# Properties predicted by machine learning for possibly hypothetical materials (not first-principles results)

tetragonal Li3CaCuTe3 (I-4m2)
functional: ML-r2SCAN + spin-orbit coupling
spin-orbit-induced spin splitting in the valence band: 0.10 meV

rhombohedral K4HgAs2 (R-3m), calculated at 300 K
functional: ML-r2SCAN+rVV10
lattice thermal conductivity including grain-boundary scattering (100 nm grains): 0.90 W/m-K

Al0.75Ga0.25P/AlAs0.3125P0.6875 on ZnSe0.9375Te0.0625(001)
functional: ML-HSE06 + spin-orbit coupling
predicted band gap of AlAs0.3125P0.6875: 1.87 eV

rhombohedral Sc3K3ZrSe8 (R-3m), calculated at 300 K
functional: ML-r2SCAN+rVV10
lattice thermal conductivity including grain-boundary scattering (100 nm grains): 1.62 W/m-K

orthorhombic tantalum pentoxide (Pnma), point defect Zn_Ta
functional: ML-r2SCAN, against HSE06's band edges
trap depth of the deepest defect level, relative to the nearest band edge: 1.60 eV

tetragonal Sr2Zn3InAu4 (P-4m2)
functional: ML-r2SCAN meta-GGA
(ρλ)_max (worst transport axis): 26.9 ×10⁻¹⁶ Ω m²

melt-quenched amorphous Al0.92La0.08O1.5
functional: ML-r2SCAN+rVV10
remark: a learned potential made the glass
mean cationic coordination number ⟨CN⟩: 4.77

hexagonal Pb2Zn2Bi2O (P6_3/mmc)
functional: ML-r2SCAN+rVV10
atomization energy per atom: 2.79 eV per atom

tetragonal BaZn2Ga2 (I4/mmm)
functional: ML-r2SCAN meta-GGA
λ × ρ0: 13.6 ×10⁻¹⁶ Ω m²

Zn2SeS (P3m1), interstitial S
functional: ML-r2SCAN+rVV10 with HSE06 band edges
remark: further charges may be stable
(+1/0) charge transition level below the CBM: 2.40 eV

orthorhombic RbH2AsO4 (Pna2_1)
functional: ML-HSE06 hybrid DFT
index of refraction (n): 1.522

tetragonal Ca2Si3Ni2PdAu2 (P-4m2)
functional: ML-r2SCAN meta-GGA
imaginary dielectric function ε2 (interband only) at 3 eV: 8.0

monoclinic VCaBi2O8 (C2/m)
functional: ML-r2SCAN meta-GGA
asymptotic Curie temperature: 80 K

Sc6NiGa2 (P-62m)
functional: ML-r2SCAN meta-GGA
Pugh ratio (K/G): 1.80

tetragonal SrCu2InS4 (I-42m)
functional: ML-r2SCAN meta-GGA
minimum principal-axis bare plasma energy ħω_p,min: 0.97 eV

melt-quenched amorphous MgAlSiZrOxNy (Mg:Al:Si:Zr = 36:35:20:9, O:N = 50:50)
functional: ML-r2SCAN+rVV10
remark: a learned potential made the glass
mean cationic coordination number ⟨CN⟩: 4.39